ML estimates.

| Compound | Space group | Case | Functional | Remark | Result |
|---|---|---|---|---|---|
| tungsten platinum germanide WPtGe | No. 62 | V_W×, W-rich | ML-r2SCAN meta-GGA | - | formation energy -0.16 eV |
| sodium magnesium cobalt hydride Na₃Mg₃CoH₁₂ | No. 44 | - | ML-r2SCAN meta-GGA | - | hole mass 9.6 m_e |
| single-layer ZrSe₃/Ti(112̄0) | - | - | ML-r2SCAN+rVV10 | - | unrelaxed work of separation 5.87 J/m² |
| β-PbF₂(111) covered by L12 NbIr₃(111) | - | - | ML-r2SCAN+rVV10 with HSE06 band edges | this method failed a lab check | electron barrier 2.28 eV |
| sodium ruthenium chloride Na₂RuCl₆ | No. 12 | (1 1 1̄) facet, from the bulk band edges | ML-r2SCAN+rVV10 | - | ionization potential 6.53 eV |
| Y₆Si₃S₁₄ | No. 143 | V_S×, S-rich | ML-r2SCAN meta-GGA | - | formation energy 2.84 eV |
| calcium zinc fluoride CaZnF₄ | No. 15 | (1 1 1) facet | ML-r2SCAN meta-GGA | - | ionization potential 8.07 eV |
| (0 0 1) LaIr₂B₂C surface | No. 139 | - | ML-r2SCAN meta-GGA | - | work function 3.08 eV |
| film of C15 LuIr₂(111) on trigonal SrZn₂P₂(0001) | - | - | ML-r2SCAN+rVV10 | this method failed a lab check | work of separation 2.57 J/m² |
| intermetallic Ti₆VRh₅ | No. 65 | - | ML-r2SCAN+rVV10 | - | predicted band gap 0.00 eV |
| zinc tin oxide Zn₂Sn₃O₈ | No. 12 | (3 1 1̄) facet, from the bulk band edges | ML-r2SCAN meta-GGA | - | ionization potential 7.42 eV |
| interface between Au(001) and berlinite-type AlPO₄(101̄2) | - | - | ML-r2SCAN+rVV10 | this method failed a lab check | work of separation 0.43 J/m² |